Surrogate-model predictions

PtCoO<sub>2</sub> (0001)/CrB<sub>4</sub> (001); ML-r²SCAN+rVV10; ideal work of separation (W<sub>sep</sub>): 6.06 J/m2
Pt<sub>2</sub>Ge<sub>3</sub> (001)/HoRh (100); ML-r²SCAN+rVV10; ideal work of separation (W<sub>sep</sub>): 3.6 J/m2